Surrogate-model predictions

When the As2Se3(010) [P21/c]/CsH(110) [Fm-3m] interface is calculated with estimated r²SCAN+rVV10, the work per unit area to separate the interface into two free surfaces is 0.4 J m-2. When the HfRu(111) [Pm-3m]/TiGa3(101) [I4/mmm] interface is calculated with estimated r²SCAN+rVV10, the work per unit area to separate the interface into two free surfaces is 4.3 J m-2.